Learned estimates of DFT results:

When the neutral point defect $\mathrm{v_{Ga}}$ in SrGa$_4$ (space group I4/mmm) (Ga-rich conditions) is calculated with ML-r2SCAN meta-GGA, the E$_{form}$ is 0.81 eV.
We ran ML-r2SCAN meta-GGA on the neutral point defect $\mathrm{v_{Ti}}$ in Ti$_5$NbSi$_2$SeS$_7$ (space group P4mm) (Ti-rich conditions) and found that its E$_{form}$ is 3.14 eV.
We ran ML-r²SCAN+rVV10 on amorphous Pb–Ge–Sb–S (13 at.% Pb, 18 at.% Ge, 51 at.% Sb and 18 at.% S) (remark: a learned potential made the glass) and found that its dens. is 5.80 g/cm^3.
We ran ML-r²SCAN+rVV10 with HSE06 band edges on interstitial Zn in BaMg5Bi4 (space group P-3m1) (in the growth that favours it most) (remark: further charges may be stable) and found that its defect formation energy with E$_F$ halfway between the VBM and CBM is 1.13 eV.
We ran ML-r²SCAN+U on the (10-4) surface of Mg8Ni3Cu2O13 (space group Cm) and found that its specific surface energy is 1.05 J/m².
When amorphous Ba–Ge–As–Se (9 at.% Ba, 32 at.% Ge, 42 at.% As and 17 at.% Se) is calculated with ML-r²SCAN+rVV10 (remark: a learned potential made the glass), the E-modulus is 36.6 GPa.
We ran ML-r2SCAN meta-GGA on MgRuPtGa (space group Pmmm) and found that its G-modulus is 91 GPa.
We ran ML-r²SCAN+rVV10 on the IrTe$_2$/1L-WSi$_2$N$_4$ contact and found that its work of separation without relaxation is 0.29 J/m².
We ran ML-r2SCAN meta-GGA on amorphous ZrO$_2$ covered by crystalline NiN, with 2 interfacial O atoms per nm² (remark: a learned potential made the glass) and found that its ideal work of separation with unrelaxed surfaces is 2.59 J/m².
When amorphous HfMgNbO$_x$ (Hf:Mg:Nb = 65:24:11) is calculated with ML-r2SCAN meta-GGA (remark: a learned potential made the glass), the static relative permittivity is 18.5.
We ran ML-BEEF-vdW on Bi$_2$FeTa$_3$O$_{12}$ (space group Pc) and found that its formation energy from the elements is -2.31 eV per atom.
When tetragonal K$_2$HgO$_2$(001) on a tetragonal ZnP$_2$(001) substrate, coincidence cell 2 is calculated with ML-r²SCAN+rVV10 (remark: this method failed a lab check), the work per unit area to separate the interface into two free surfaces is 0.50 J/m².